Machine-learned estimates follow: all values approximate what the named method would give, and none is a calculation or measurement. Some random noise has been added.

This section concerns the Al/Si(110) interface with S occupying one Si site (remark: an idealized interface), whose bulk-to-interface segregation energy in estimated r2SCAN meta-GGA is about -2.5 eV.
Result for an interstitial Pt atom placed at the V₃Ge-on-SiGe(110) interface (remark: an idealized interface), estimated r2SCAN meta-GGA level, segregation energy (dopant energy at the best interface site minus that inside the semiconductor): about -2.0 eV.
The estimated r²SCAN+rVV10 result for the interfacial work of separation (both surfaces relaxed, impurity retained by the one that binds it more strongly) of the Ag(111)/Ti-terminated Ti₅Si₃(0001) (Mn5Si3 structure) interface with Cl at a coverage of 1/4 ML (remark: this method has passed no lab check, and failed one on pairs that react) is about 0.68 J m-2.
If you need the relaxed work of adhesion for the interface between Ni(111) and MgGa₂O₄(001) (spinel structure) containing an amount of F equivalent to 0.57 ML (remark: not checked against measurements), estimated r2SCAN meta-GGA gives 0.3 J m-2.
For an interface between TaPd₃ and Ge(001) containing interstitial Ti (remark: an idealized interface), estimated r2SCAN meta-GGA gives the dopant segregation energy as -2.1 eV.
The interface segregation energy (referenced to the dopant inside the semiconductor, negative if the best interface site attracts it) for the In_Si substitutional defect at the boundary between SiGe(001) and a film of HfSi (remark: an idealized interface), according to estimated r2SCAN meta-GGA, is -0.8 eV.
For the binding energy (positive if they attract) (between neutral defects) for a La–Pt defect pair (La_Si–Pt_i) in silicon-I, the estimated HSE06 hybrid DFT value is about 2.90 eV.
For B at a site normally held by Si at the buried interface of La₅Si₃-covered Si(001) (remark: an idealized interface), the estimated r2SCAN meta-GGA interfacial segregation energy is about -0.9 eV.
Applied to IrSi(011) (MnP structure) covered first with 6.8 S atoms per square nanometre and then with Au(001) (remark: not checked against measurements), estimated r2SCAN meta-GGA gives the work of separation as about 0.35 J m-2.
The predicted total binding energy for a single Bi2S2V defect in germanium (Ge) (remark: all defects neutral), using estimated HSE06 hybrid DFT, is about 7.71 eV.
The complex binding energy (positive if bound) for neutral pair from neutral constituents for the Mnᵢ–Agᵢ complex in diamond-cubic germanium (Fd3̄m, #227), according to estimated HSE06 hybrid DFT, is 0.6 eV.
For the interface between Ni(001) and Y₂SiO₅(001) (X2 oxyorthosilicate structure) containing 4.1e14 S atoms per square centimetre (remark: not checked against measurements), the estimated r2SCAN meta-GGA relaxed adhesion energy (work per area to split the interface, minimized over which surface keeps the impurity) is 0.50 J m-2.
Result for the B_Ge substitutional defect at the junction of Sr and Ge(001) (remark: an idealized interface), estimated r2SCAN meta-GGA level, minimum segregation energy (interface minus semiconductor interior, at the most favourable site): -0.5 eV.
According to estimated HSE06 hybrid DFT, the association energy (neutral pair from neutral constituents, positive means attraction) for a Cu–Ta defect pair (Cu_{Ge}–Ta_{Si}) in zinc-blende SiGe (F-43m, no. 216, atomically ordered alloy) equals 1.8 eV.
